Estimated by a model fitted to DFT

[estimated r²SCAN+rVV10] HfRu (110) (Pm-3m)/LaCrO3 (100) (Pnma) stack (remark: this method failed a lab check: work of separation): work of separation per unit area = 3.1 J/m^2
[estimated r²SCAN+rVV10] Pnma SrNbO3(101) on P4/mmm TiAlN2(110) [rock salt (100)]: work of separation per unit area = 3.49 J/m^2
[estimated r²SCAN+rVV10] Sn (110) (I41/amd)/W (110) (Im-3m) stack: work of separation per unit area = 3.2 J/m^2
[estimated r²SCAN+rVV10] YSi2 (001) (I41/amd)/PdHg (101) (P4/mmm) stack: work of separation per unit area = 2.22 J/m^2